Estimates from a network trained on simulations (not simulated directly).

## tetragonal ordered Ta2Si0.5Ge0.5 (P4/mcc, no. 124)
ML-r2SCAN results
width of the photon-energy range with hyperbolic dispersion: 0.00 eV

## orthorhombic Ca3Sc3Pd4 (Amm2, no. 38)
ML-r2SCAN results
width of the photon-energy range with hyperbolic dispersion: 0.00 eV

## tetragonal SrZrPt4P4 (P4/mmm, no. 123)
ML-r2SCAN results
width of the photon-energy range with hyperbolic dispersion: 0.00 eV

## monoclinic TiMoAl2 (P2_1/m, no. 11)
ML-r2SCAN results
width of the photon-energy range with hyperbolic dispersion: 0.00 eV

## SP2 (P6/mmm)
ML-r2SCAN results
width of the photon-energy range with hyperbolic dispersion: 0.28 eV

## Sr2LaYS4 (P-6m2)
ML-r2SCAN+rVV10 results
width of the photon-energy range with hyperbolic dispersion: 0.00 eV

## Hf3Ti12ZnSn8Ir (P4/mmm)
ML-r2SCAN results
width of the photon-energy range with hyperbolic dispersion: 0.00 eV

## orthorhombic Sc2USiGe2Pd5 (Cmmm, no. 65)
ML-r2SCAN results
width of the photon-energy range with hyperbolic dispersion: 0.00 eV

## orthorhombic Ba2RuGa4Ge2 (Amm2, no. 38)
ML-r2SCAN results
width of the photon-energy range with hyperbolic dispersion: 0.00 eV

## trigonal Nb4V6Bi5 (P-3m1, no. 164)
ML-r2SCAN results
width of the photon-energy range with hyperbolic dispersion: 0.00 eV

## monoclinic B2W15C3 (Pm, no. 6)
ML-r2SCAN results
width of the photon-energy range with hyperbolic dispersion: 0.00 eV

## MgAu2Zn2 (I4/mmm)
ML-r2SCAN results
width of the photon-energy range with hyperbolic dispersion: 0.00 eV